Calculated results with some random noise added

| Crystal | System | Method | Remark | Result |
|---|---|---|---|---|
| polar orthorhombic HfO2 | substitutional Sc on the Hf site with the Sr-on-Hf substitution as its nearest neighbour | approximate HSE06 | - | association energy for Sc_Hf(0) + Sr_Hf(0) → Sc_Hf–Sr_Hf(0) 0.86 eV |
| monoclinic ZrO2 | vacancy on the Zr sublattice immediately neighbouring a vacancy on the O sublattice | approximate HSE06 | - | position of the -2/-3 level above the VBM 5.23 eV |
| β-Ga2O3 | Fe on Ga's site next to Si on Ga's site | approximate HSE06 | - | energy released by the reaction Fe_Ga(+1) + Si_Ga(+1) → Fe_Ga–Si_Ga(+2) 0.02 eV |
| hexagonal GaN | Be on the Ga sublattice next to one P atom in place of a host N atom | approximate HSE06 | Be_Ga–P_N can rearrange into a lower defect | +1/0 ionization level above the VBM 1.01 eV |